A fitted model's guesses for real and hypothetical materials (not calculations).

When the amorphous La$_{2}$Ti$_{2}$O$_{7}$/GaN interface is calculated with ML-r2SCAN with hybrid band edges (remark: a learned potential made the glass; this method failed a lab check), the band offset CBM(La$_{2}$Ti$_{2}$O$_{7}$) − CBM(GaN) is 1.40 eV.

When the amorphous Ti$_{0.8}$Ga$_{0.2}$O$_{1.9}$/InP interface is calculated with ML-r2SCAN with hybrid band edges (remark: a learned potential made the glass; this method failed a lab check), the band offset CBM(Ti$_{0.8}$Ga$_{0.2}$O$_{1.9}$) − CBM(InP) is 1.37 eV.

We ran ML-r2SCAN with hybrid band edges on the amorphous In$_{0.7}$Al$_{0.3}$O$_{1.5}$/4H-SiC interface (remark: a learned potential made the glass; this method failed a lab check) and found that its band offset CBM(In$_{0.7}$Al$_{0.3}$O$_{1.5}$) − CBM(4H-SiC) is -1.85 eV.

We ran ML-r2SCAN with hybrid band edges on the amorphous ZrTaP$_{4}$/GaN interface (remark: a learned potential made the glass; this method failed a lab check) and found that its band offset CBM(ZrTaP$_{4}$) − CBM(GaN) is 0.70 eV.

We ran ML-r2SCAN with hybrid band edges on the amorphous Si$_{0.7}$Mg$_{0.3}$O$_{1.7}$/GaAs interface (remark: a learned potential made the glass; this method failed a lab check) and found that its band offset CBM(Si$_{0.7}$Mg$_{0.3}$O$_{1.7}$) − CBM(GaAs) is 3.30 eV.

We ran ML-r2SCAN with hybrid band edges on the amorphous Ga$_{0.9}$Ca$_{0.1}$O$_{1.45}$/GaN interface (remark: a learned potential made the glass; this method failed a lab check) and found that its band offset CBM(Ga$_{0.9}$Ca$_{0.1}$O$_{1.45}$) − CBM(GaN) is 0.49 eV.

When the amorphous Zr$_{0.8}$Ga$_{0.2}$O$_{1.63}$N$_{0.18}$/GaN interface is calculated with ML-r2SCAN with hybrid band edges (remark: a learned potential made the glass; this method failed a lab check), the band offset CBM(Zr$_{0.8}$Ga$_{0.2}$O$_{1.63}$N$_{0.18}$) − CBM(GaN) is 1.19 eV.

We ran ML-r2SCAN with hybrid band edges on amorphous Nb0.7Ge0.3O2.35 on monolayer WS2 (remark: a learned potential made the glass; this method failed a lab check) and found that its band offset CBM(Nb$_{0.7}$Ge$_{0.3}$O$_{2.35}$) − CBM(WS$_{2}$) is 0.18 eV.

When the amorphous Hf$_{0.7}$Er$_{0.3}$O$_{1.85}$/SiGe$_{3}$ interface is calculated with ML-r2SCAN with hybrid band edges (remark: a learned potential made the glass; this method failed a lab check; 4f levels left out), the band offset CBM(Hf$_{0.7}$Er$_{0.3}$O$_{1.85}$) − CBM(SiGe$_{3}$) is 2.45 eV.

When the amorphous Sm$_{0.8}$Si$_{0.2}$O$_{1.37}$N$_{0.15}$/GaN interface is calculated with ML-r2SCAN with hybrid band edges (remark: a learned potential made the glass; this method failed a lab check; 4f levels left out), the band offset CBM(Sm$_{0.8}$Si$_{0.2}$O$_{1.37}$N$_{0.15}$) − CBM(GaN) is 1.71 eV.

When amorphous Sc0.8Y0.2O1.5 on SiGe is calculated with ML-r2SCAN with hybrid band edges (remark: a learned potential made the glass; this method failed a lab check), the band offset CBM(Sc$_{0.8}$Y$_{0.2}$O$_{1.5}$) − CBM(SiGe) is 2.07 eV.

We ran ML-r2SCAN with hybrid band edges on amorphous Si0.9Tm0.1O1.95 on monolayer WS2 (remark: a learned potential made the glass; this method failed a lab check; 4f levels left out) and found that its band offset CBM(Si$_{0.9}$Tm$_{0.1}$O$_{1.95}$) − CBM(WS$_{2}$) is 2.57 eV.